| compound | space group | functional | hole mass [m0] |
|---|---|---|---|
| KHoSi$_{2}$O$_{6}$ | C2/c | ML-r²SCAN | 4.7 |